Machine-learning estimates, not calculations

crystal & case & method & binding energy in the neutral charge state [eV] \\
\hline
diamond & O at a site normally held by C adjacent to an extra Cl atom between lattice sites & ML-HSE06 & 4.46 \\